- Ga2Ti3Sn3 (space group Amm2), (102) surface: ML-DFT-r2SCAN vacuum work function 4.28 eV